Estimated by a model fitted to DFT

surrogate r2SCAN+rVV10 gives PtAl(100) on a CdAs2O6(10-10) substrate (remark: this method failed a lab check: work of separation) an ideal work of separation of 2.64 J/m2.

surrogate r2SCAN+rVV10 gives YZn(110) on a K2PtS2(011) substrate (remark: this method failed a lab check: work of separation) an ideal work of separation of 0.9 J/m2.

surrogate r2SCAN+rVV10 predicts that sinoite-type Si2N2O(010) covered by W(110) (remark: this method failed its lab check) has an ideal work of separation of 2.66 J/m2.

surrogate r2SCAN+rVV10 predicts that P63/mmc Hf2S(0001) on Cccm SrGa2Te4(010) (remark: this method failed a lab check: work of separation) has an ideal work of separation of 1.67 J/m2.

surrogate r2SCAN+rVV10 gives YIr2(100) on a La3TaO7(100) substrate (remark: this method failed a lab check: work of separation) an ideal work of separation of 2.41 J/m2.

surrogate r2SCAN+rVV10 predicts that Ag(100) on a ZrGe2(010) substrate has an ideal work of separation of 2.33 J/m2.

surrogate r2SCAN+rVV10 gives Mn2Au(001) on a RuGa2(111) substrate (remark: this method failed a lab check: work of separation) an ideal work of separation of 2.97 J/m2.

surrogate r2SCAN+rVV10 gives NdGa2(0001) on a tetragonal HfO2(101) substrate (remark: this method failed a lab check: work of separation) an ideal work of separation of 1.68 J/m2.

surrogate r2SCAN+rVV10 predicts that ZnIn2Se4(100) on a LaOCl(001) substrate has an ideal work of separation of 0.25 J/m2.

surrogate r2SCAN+rVV10 predicts that F-43m ZnSe(110) on Fm-3m PbSe(100) has an ideal work of separation of 0.29 J/m2.

surrogate r2SCAN+rVV10 predicts that RuAl(100) on a tetragonal MoO2(100) substrate has an ideal work of separation of 2.69 J/m2.

surrogate r2SCAN+rVV10 predicts that YSe(100) on an Ag(100) substrate has an ideal work of separation of 1.26 J/m2.

surrogate r2SCAN+rVV10 gives F-43m GaP(100) on Pnma MoO3(100) an ideal work of separation of 0.87 J/m2.

surrogate r2SCAN+rVV10 gives VB2(10-12) on a TmAu(110) substrate an ideal work of separation of 3.19 J/m2.

surrogate r2SCAN+rVV10 gives Fd-3m YIr2(110) on Pm-3m BaZrO3(110) (remark: this method failed a lab check: work of separation) an ideal work of separation of 1.76 J/m2.

surrogate r2SCAN+rVV10 gives Fm-3m Rh(110) on Fdd2 PtF4(100) (remark: this method failed a lab check: work of separation) an ideal work of separation of 1.85 J/m2.

surrogate r2SCAN+rVV10 gives LuRh2(111) on an YbHg(110) substrate an ideal work of separation of 3.03 J/m2.

surrogate r2SCAN+rVV10 gives PtIn2(111) on a V3S(110) substrate an ideal work of separation of 1.94 J/m2.

surrogate r2SCAN+rVV10 gives R-3m MoB2(10-14) on Pnma YCuS2(100) (remark: this method failed a lab check: work of separation) an ideal work of separation of 1.42 J/m2.

surrogate r2SCAN+rVV10 gives P42/mnm ZnF2(110) on R-3m CuInO2(01-12) an ideal work of separation of 0.71 J/m2.

surrogate r2SCAN+rVV10 gives MoN(10-10) on a SrHg(110) substrate an ideal work of separation of 2.25 J/m2.

surrogate r2SCAN+rVV10 gives HfTe2(0001) on a Gd3GaO6(110) substrate (remark: this method failed a lab check: work of separation) an ideal work of separation of 0.42 J/m2.

surrogate r2SCAN+rVV10 predicts that SiO2(100) (rutile type) covered by Sn(100) (remark: this method failed a lab check: a work of adhesion's change between two substrates) has an ideal work of separation of 0.35 J/m2.

surrogate r2SCAN+rVV10 gives PdGa(110) on a TaTe4(100) substrate an ideal work of separation of 1.11 J/m2.